{"compound": "Na3AlS3", "space_group": "P21/c", "method": "ML-DFT (r2SCAN)", "splitting between the lowest and second-lowest conduction bands [eV]": 0.78}
{"compound": "Rb3Zn3GaI3Br9", "space_group": "I4/m", "method": "ML-r2SCAN+rVV10", "splitting between the lowest and second-lowest conduction bands [eV]": 1.43}
{"compound": "TlNa2F3", "space_group": "Cmc21", "method": "ML-DFT (r2SCAN)", "splitting between the lowest and second-lowest conduction bands [eV]": 0.71}
{"compound": "NaAgGe2Br6", "space_group": "R3", "method": "ML-r2SCAN+rVV10", "splitting between the lowest and second-lowest conduction bands [eV]": 0.04}
{"compound": "LiTiCu3Se4", "space_group": "P-43m", "method": "ML-DFT (r2SCAN)", "splitting between the lowest and second-lowest conduction bands [eV]": 0.07}
{"compound": "BaS14I2F14", "space_group": "F-43m", "method": "ML-r2SCAN+rVV10", "splitting between the lowest and second-lowest conduction bands [eV]": 0.03}
{"compound": "CdBaVO4F", "space_group": "C2/c", "method": "ML-DFT (r2SCAN)", "splitting between the lowest and second-lowest conduction bands [eV]": 0.06}
{"compound": "C14H11Cl2P", "space_group": "P21", "method": "ML-r2SCAN+rVV10", "splitting between the lowest and second-lowest conduction bands [eV]": 0.01}